All results below come from a machine-learned surrogate that estimates what the named method would give; none is a calculation or measurement. Some random noise has been added.

Surrogate DFT-HSE06 | a vacancy with two Zn on neighbouring lattice sites in diamond cubic silicon (Fd-3m, no. 227) after capturing interstitial vanadium | sequential binding energy (energy with which the preformed neutral cluster holds one further neutral interstitial) | 2.34 eV
The binding energy (positive if they attract) (between neutral defects) obtained with surrogate DFT-HSE06 for As on Si's site next to Ru on Si's site in diamond cubic Si (Fd-3m) is 1.67 eV.
Entry for the vacancy-dopant cluster C4V in Ge after capturing an interstitial N atom: surrogate DFT-HSE06 interstitial trapping energy (energy before capture minus energy after, neutral charge states throughout) = 3.1 eV.
For the C4V complex in diamond-cubic Ge (remark: all defects neutral), the total binding energy at the surrogate DFT-HSE06 level of theory is 0.8 eV.
Our surrogate DFT-HSE06 estimate of the binding energy Eb (energy cost of separating the pair) for neutral defects for the Nb–Ru complex (Nb(Si)–Ru(Si)) in diamond cubic Si (Fd3̄m) is 2.2 eV.
Note that the surrogate DFT-HSE06 total vacancy-dopant binding energy for a cluster of one C and three Be substituted next to a vacancy in diamond-cubic Ge (Fd-3m) (remark: all defects neutral) is about 1.86 eV.
The surrogate DFT-HSE06 functional places the interstitial binding energy (relative to the existing neutral cluster and a distant neutral interstitial, positive if bound) for an extra Cu atom between lattice sites bound to a dopant-vacancy complex of composition S4V in diamond-cubic germanium (Fd-3m) at 1.4 eV.
With the surrogate DFT-HSE06 functional, the total complex binding energy (summed formation energies of the neutral constituents minus that of the neutral cluster) for a vacancy whose nearest neighbours include three Zn and one S in diamond cubic Si (Fd-3m) works out to about 7.8 eV.
Within the surrogate DFT-HSE06 approximation, the binding energy (positive if they attract) (between neutral defects) for a substitutional platinum impurity at the germanium site complexed with a substitutional gold impurity at the silicon site in zinc blende SiGe (#216, chemically ordered alloy) takes the value 0.36 eV.
For interstitial Pt next to interstitial Pt in diamond cubic Si (Fd-3m), surrogate DFT-HSE06 gives the complex binding energy (neutral pair from neutral constituents, > 0 is attractive) as 1.2 eV.
Going by surrogate DFT-HSE06, the binding energy (positive if they attract) (between neutral defects) for a Co–S defect pair (Co_Ge–S_i) in diamond-cubic Ge should be 1.0 eV.
The surrogate DFT-HSE06 functional places the interstitial trapping energy (energy before capture minus energy after, neutral charge states throughout) for diamond-cubic germanium (Fd-3m, No. 227) containing one N atom in an interstitial position attached to the vacancy-centred BV cluster at about 3.1 eV.
The surrogate DFT-HSE06 binding energy E_b (neutral pair from neutral constituents, > 0 is attractive) for Ca_Ge-Sn_Ge in α-Ge is 0.3 eV.
Going by surrogate DFT-HSE06, the association energy for neutral pair from neutral constituents (> 0 is attractive) for the Te–Mn complex (Te_{Si}–Mn_{Si}) in diamond cubic Si should be 2.37 eV.
If you need the binding energy (positive if bound) for neutral defects for a Hf atom occupying a Ge lattice site paired with an interstitial F atom (Hf_Ge–F_i) in zinc blende SiGe (long-range-ordered alloy), surrogate DFT-HSE06 gives about 1.74 eV.
